monoclinic Sr-In-Ga-Ag compound Sr$_2$InGa$_6$Ag$_4$ (No. 10) / ML-r²SCAN, quasi-harmonic to first order / r²SCAN orientation-averaged coefficient of linear thermal expansion at room temperature: 19.3 ppm/K